Machine-learning estimates for possibly hypothetical materials.

Calculations on (SF6)(F2) (Cmcm) with ML-DFT-HSE06 yield a predicted Eg of 6.43 eV.
With ML-G0W0 with spin-orbit coupling, we obtain for MgTa7NbCu3O24 (P-1) a predicted Eg of 2.98 eV.
Calculations on Ba2NdCu3O6 (Immm) with ML-DFT-HSE06 (remark: 4f levels left out) yield a predicted Eg of 2.12 eV.
Calculations on MgTi2VN4 (R-3m) with ML-DFT-HSE06 yield a predicted Eg of 0.12 eV.
With ML-DFT-HSE06, we obtain for K4AlH17C12O18 (P-1) a predicted Eg of 5.03 eV.
Calculations on Sc2Rh5CuB2 (P2/m) with ML-DFT-HSE06 yield a predicted Eg of 0.00 eV.
Calculations on La2ZnS4 (Fd-3m) with ML-DFT-HSE06 yield a predicted Eg of 1.42 eV.
Calculations on Mg2BeGa2Si5S14 (P21/c) with ML-DFT-HSE06 yield a predicted Eg of 3.27 eV.
With ML-DFT-HSE06, we obtain for Al2Zn3SiMoO11 (Cmm2) a predicted Eg of 3.21 eV.
With ML-DFT-HSE06, we obtain for MgZrF6 (Fm-3m) a predicted Eg of 9.26 eV.
With ML-DFT-HSE06, we obtain for CaDy2Te4 (C2/m) (remark: 4f levels left out) a predicted Eg of 1.48 eV.
Calculations on Rh2Si3Bi (Pm) with ML-DFT-HSE06 yield a predicted Eg of 0.00 eV.
With ML-DFT-HSE06, we obtain for ScPd4Sn (C2/m) a predicted Eg of 0.00 eV.
With ML-DFT-HSE06, we obtain for Sc10Bi3Sb3 (P-62m) a predicted Eg of 0.00 eV.
With ML-DFT-HSE06, we obtain for NaLa3GeCr3O16 (P-4) a predicted Eg of 3.72 eV.
With ML-DFT-HSE06, we obtain for KAg5F6 (C2/m) a predicted Eg of 1.84 eV.
Calculations on H2C3Br2N3O (Fmm2) with ML-DFT-HSE06 yield a predicted Eg of 2.98 eV.
Calculations on AcZrN3 (C2/m) with ML-DFT-HSE06 yield a predicted Eg of 1.68 eV.
Calculations on TiZnGa3Sb3O12 (C2) with ML-DFT-HSE06 yield a predicted Eg of 3.90 eV.
Calculations on NaLiSrSiO4 (I-4) with ML-evGW0 yield a predicted Eg of 8.25 eV.
Calculations on BaSrNbO4 (I4mm) with ML-DFT-HSE06 yield a predicted Eg of 0.00 eV.
With ML-DD-RSH-CAM with spin-orbit coupling, we obtain for NaZnAlS3 (Pmn21) a predicted Eg of 4.93 eV.
Calculations on Cs4Ba3Cl10 (I4/mmm) with ML-DFT-HSE06 yield a predicted Eg of 6.10 eV.
Calculations on C20H20Cl2CuN4O4 (P-1) with ML-DFT-HSE06 yield a predicted Eg of 3.30 eV.